Machine-learning estimates for materials that may not exist (not calculations)

We ran ML-r2SCAN on amorphous As79Y21 oxide (remark: a learned potential made the glass) and found that its predicted gap with tail states is 3.48 eV.

When a-SiO2-Al2O3-La2O3 (23.6 mol% Al2O3 and 15.3 mol% La2O3, balance SiO2) is calculated with ML-r2SCAN (remark: a learned potential made the glass), the predicted gap with tail states is 4.36 eV.

We ran ML-HSE06 on a-Si0.58Mg0.42OxNy (N/(N+O) = 0.36) (remark: a learned potential made the glass) and found that its predicted gap with tail states is 4.18 eV.

We ran ML-r2SCAN on a-Al2O3-MgO-GeO2 (34.4 mol% GeO2 and 27.4 mol% Al2O3, balance MgO) (remark: a learned potential made the glass) and found that its predicted gap with tail states is 3.67 eV.

When a-Si0.86Ti0.14O2 is calculated with ML-r2SCAN (remark: a learned potential made the glass), the predicted gap with tail states is 3.97 eV.

We ran ML-r2SCAN on amorphous Si55Y45 oxide (remark: a learned potential made the glass) and found that its predicted gap with tail states is 4.67 eV.

When a-Si0.44Mg0.42Y0.14OxNy (N/(N+O) = 0.2) is calculated with ML-r2SCAN (remark: a learned potential made the glass), the predicted gap with tail states is 3.48 eV.

When a-As29Se42Si13Te16 is calculated with ML-HSE06 (remark: a learned potential made the glass), the predicted gap without tail states is 2.08 eV.

We ran ML-r2SCAN+D3 on a-S14Sb53Se33 (remark: a learned potential made the glass) and found that its predicted gap without tail states is 1.24 eV.

When amorphous P17As14S69 is calculated with ML-r2SCAN+D3 (remark: a learned potential made the glass), the predicted gap without tail states is 2.27 eV.

We ran ML-r2SCAN on a-Y2O3-SiO2-Ta2O5 (27.5 mol% Y2O3 and 17.4 mol% Ta2O5, balance SiO2) (remark: a learned potential made the glass) and found that its predicted gap with tail states is 4.12 eV.

We ran ML-HSE06 on a-Si0.56Ta0.27La0.17OxNy (N/(N+O) = 0.4) (remark: a learned potential made the glass) and found that its predicted gap with tail states is 3.61 eV.